FeN4Rh3 [I-42m]
functional: ML-r²SCAN
plasma frequency ωp: 3.52 eV

Ac12Au10MoSn [Immm]
functional: ML-r²SCAN
plasma frequency ωp: 2.78 eV